Calculated results with some random noise added

Task: estimate the approximate HSE06 result for Bi replacing a Si atom next to a Te atom occupying a Si site in diamond cubic Si (space group Fd-3m).
Answer: binding energy of the +1 complex 0.7 eV

Q: What does approximate r2SCAN give for S hopping via vacancies in MgO (space group Fm-3m) (rock-salt, on O's site, paired with a vacancy of O, charge +2)?
A: The migration energy (in all three dimensions) is 2.04 eV.

Q: What does approximate HSE06 give for S on O's site next to interstitial Ga in beta-Ga2O3 (remark: S_O–Ga_i(+5) may not be converged)?
A: The binding energy associated with S_O(+2) + Ga_i(+3) → S_O–Ga_i(+5) is -0.94 eV.

Task: estimate the approximate HSE06 result for substitutional Be on the Si site and the Al-on-Si substitution side by side in 4H-SiC.
Answer: neutral binding energy 0.51 eV